Machine-learning estimates, not calculations

compound, symmetry, case, theory, remark, result
α-alumina, -, Ca_Al–F_i pair, ML-HSE, shallow levels aren't counted, transition level above valence band (-1/-2) 2.47 eV
IGZO (InGaZnO4), "P2/m, monoclinic", "Lu_Zn–Si_O pair, chemically ordered alloy", ML-HSE, shallow levels aren't counted, transition level above valence band (+5/+3) 1.1 eV
4H-silicon carbide, -, Ga_Si–Fe_i pair, surrogate HSE, shallow levels aren't counted, transition level above valence band (0/-1) 2.73 eV
zinc blende SiGe, -, "I_Ge–Se_Si pair, chemically ordered alloy", surrogate HSE, shallow levels aren't counted, transition level above valence band (+2/+1) 0.51 eV
silicon (Si), -, Au_Si–Zn_Si pair, ML-HSE, shallow levels aren't counted, transition level above valence band (+1/0) 0.14 eV
germanium (Ge), -, Ga_Ge–N_i pair, ML-estimated HSE, shallow levels aren't counted, transition level above valence band (0/-1) 0.7 eV
h-boron nitride, -, Mg_B–Zr_B pair, surrogate HSE, shallow levels aren't counted, transition level above valence band (-1/-2) 5.11 eV
rutile (titanium dioxide), -, Lu_Ti–Cl_i pair, ML-predicted HSE, shallow levels aren't counted, transition level above valence band (+2/+1) 0.38 eV
α-quartz silica, -, C_O–V_Si pair, ML-estimated HSE, shallow levels aren't counted, transition level above valence band (0/-1) 4.58 eV
bixbyite In2O3, Ia-3, Re on In's site next to a vacancy of O, ML-predicted HSE, shallow levels aren't counted, transition level above valence band (+3/+2) 1.9 eV
sinoite (disilicon dinitride oxide), -, Cl_N–La_Si pair, estimated HSE, shallow levels aren't counted, transition level above valence band (+1/-1) 4.41 eV
cubic calcium fluoride, -, B_Ca–Br_F pair, surrogate HSE, shallow levels aren't counted, transition level above valence band (+3/+2) 1.13 eV
beta-Si3N4, P63/m, Fe on Si's site next to La on Si's site, ML-HSE, shallow levels aren't counted, transition level above valence band (+1/0) 0.56 eV
hexagonal lanthanum oxide, -, Ti_La–Y_La pair, ML-HSE, shallow levels aren't counted, transition level above valence band (0/-1) 4.43 eV
gallium nitride (GaN), -, Ca_Ga–Y_Ga pair, ML-HSE, shallow levels aren't counted, transition level above valence band (+1/0) 0.11 eV
monoclinic hafnium oxide, "P21/c, monoclinic", Nb_Hf–F_i pair, ML-predicted HSE, shallow levels aren't counted, transition level above valence band (+1/0) 0.9 eV
wurtzite AlN, P63mc, vacancy of Al next to interstitial K, surrogate HSE, shallow levels aren't counted, transition level above valence band (+1/0) 1.18 eV
tetragonal strontium titanate, -, Ge_Sr–Si_Ti pair, ML-predicted HSE, shallow levels aren't counted, transition level above valence band (+2/0) 2.34 eV
gallium arsenide (GaAs), -, Ba_Ga–Mn_i pair, ML-HSE, shallow levels aren't counted, transition level above valence band (+1/0) 0.65 eV
cassiterite (tin dioxide), -, As_O–Ni_i pair, surrogate HSE, shallow levels aren't counted, transition level above valence band (+7/+5) 0.38 eV
zircon-type ZrSiO4, -, C_Zr–P_Si pair, ML-estimated HSE, shallow levels aren't counted, transition level above valence band (-4/-5) 6.41 eV
cubic diamond (carbon), -, Sb_C–Zn_C pair, ML-predicted HSE, shallow levels aren't counted, transition level above valence band (+1/0) 2.67 eV
HfSiO4, I41/amd, N on O's site next to Ti on Si's site, estimated HSE, shallow levels aren't counted, transition level above valence band (+2/+1) 1.17 eV
zinc selenide (ZnSe), -, Li_Zn–Ti_Zn pair, ML-predicted HSE, shallow levels aren't counted, transition level above valence band (0/-1) 2 eV